Calculated results with some random noise added

The (F_O + Hf_Al) complex in α-alumina (space group R-3c, rhombohedral) was studied in approximate HSE, where its (2+/1+) double donor level above the valence band equals 5.82 eV.

The (Mg_B + O_N) complex in cubic boron nitride (BN) (space group F-43m, cubic) was studied in approximate HSE (remark: at or just beyond a band edge in HSE06), where its (0/2−) transition level above the valence band equals 5.49 eV.

The (Ge_Si + F_i) complex in alpha-quartz silica was studied in approximate HSE (remark: Ge_Si–F_i(+1) can rearrange into a lower defect; Ge_Si–F_i can rearrange into a lower defect), where its (1+/0) donor level above the valence band equals 0.79 eV.

Within approximate HSE, the (F_O + Zr_Hf) complex in baddeleyite-type hafnium oxide is found to have a (0/1−) acceptor level above the valence band of 5.28 eV.

Within approximate HSE, Se on S's site next to a vacancy of S in 2H-MoS2 (space group P63/mmc) (remark: Se_S–v_S(-1) has its parts in two layers; at or just beyond a band edge in HSE06) is found to have a (1−/2−) double acceptor level above the valence band of 0.99 eV.

Hf on La's site next to Si on La's site in hexagonal La2O3 (space group P-3m1) was studied in approximate HSE (remark: the host may rearrange around Hf_La–Si_La(+4)), where its (4+/2+) transition level above the valence band equals 0.75 eV.

The (S_N + Vac_Ga) complex in gallium nitride (GaN) was studied in approximate HSE (remark: S_N–v_Ga can rearrange into a lower defect), where its (0/1−) acceptor level above the valence band equals 1.58 eV.

Within approximate HSE, the (C_Si + P_Ge) complex in zinc blende SiGe (compositionally ordered alloy) (remark: C_Si–P_Ge(0) can rearrange into a lower defect; C_Si–P_Ge(-1) can rearrange into a lower defect) is found to have a (0/1−) acceptor level above the valence band of 1.03 eV.

Within approximate HSE, the (Ca_Al + Ca_Al) complex in aluminum nitride (AlN) is found to have a (0/1−) acceptor level above the valence band of 0.81 eV.

The (Cu_Ga + Zn_Ga) complex in gallium arsenide (GaAs) was studied in approximate HSE, where its (2−/3−) triple acceptor level above the valence band equals 1 eV.

Within approximate HSE, the (La_Zr + Y_Hf) complex in monoclinic HZO (HfZrO4) (space group Pc, monoclinic) (compositionally ordered alloy) (remark: the host may rearrange around La_Zr–Y_Hf(+2); the host may rearrange around La_Zr–Y_Hf(+1)) is found to have a (2+/1+) double donor level above the valence band of 0.71 eV.

Within approximate HSE, the (C_Si + Na_i) complex in silicon (Si) (remark: the host may rearrange around C_Si–Na_i(-1)) is found to have a (1+/1−) transition level above the valence band of 0.91 eV.

The (Si_Zr + O_i) complex in monoclinic zirconia was studied in approximate HSE (remark: the host may rearrange around Si_Zr–O_i(+2)), where its (2+/1+) double donor level above the valence band equals 1.02 eV.

The (Si_C + Sn_C) complex in cubic diamond (carbon) was studied in approximate HSE (remark: Si_C–Sn_C(-2) may not be converged), where its (0/2−) transition level above the valence band equals 4.22 eV.

Within approximate HSE, In_Sn in tetragonal rutile tin dioxide is found to have a (0/1−) acceptor level above the valence band of 0.75 eV.

Within approximate HSE, the (Hf_Ga + Sn_Ga) complex in beta-gallium oxide (space group C2/m, monoclinic) (remark: at or just beyond a band edge in HSE06) is found to have a (2+/0) transition level above the valence band of 4.21 eV.